Calculated results with some random noise added

According to approximate HSE06, the (Ca_Hf + Vac_O) complex in monoclinic HfO2 (space group P2_1/c) (remark: the host may rearrange around Ca_Hf–v_O(+2); a lower state of Ca_Hf–v_O(+2) may be missing; the host may rearrange around Ca_Hf(0)) has a binding energy (positive if they attract) (Ca_Hf(0) + v_O(+2) → Ca_Hf–v_O(+2)) of 0.72 eV.